At the ML-r²SCAN+rVV10 level, amorphous La92Sn4B4 oxynitride with 50% N (remark: a learned potential made the glass) shows a Young's modulus of 66 GPa.